KNbO3/PbTiO3 on LaGaO3(001); an ML model of a dielectric-dependent hybrid+SOC (remark: this method failed a lab check); hole barrier from KNbO<sub>3</sub> into PbTiO<sub>3</sub> -1.18 eV
AcMoN<sub>3</sub> (space group R3m), (0001) surface; ML-r²SCAN; valence band maximum below the vacuum level 4.14 eV
Na8N2S (space group I41md), S on N's site, in the growth that favours it most; ML-r2SCAN with HSE06 band edges (remark: further charges may be stable); formation energy for E<sub>F</sub> in the middle of the band gap 0.32 eV
Rb3LuF6 (space group C2/m); ML-HSE; predicted energy gap 7.51 eV
P4/mmm MnAl(201) on R-3m CuAlO2(01-12); ML-r2SCAN+rVV10 with HSE06 band edges (remark: this method failed a lab check); E<sub>c</sub> − E<sub>F</sub> at the interface 1.38 eV
ScNbO<sub>4</sub> (space group Pnc2), O vacancy defect, in the growth regime where the defect forms most readily; ML-r2SCAN with HSE06 band edges (remark: further charges may be stable); formation energy for E<sub>F</sub> in the middle of the band gap -0.27 eV
Gd<sub>2</sub>ZrO<sub>5</sub> (space group Pnma), neutral O vacancy defect, O-rich; ML-r2SCAN+U; E<sub>form</sub> 6.34 eV
NdU (space group R-3m); ML-r²SCAN; ΔH<sub>f</sub> 0.12 eV atom⁻¹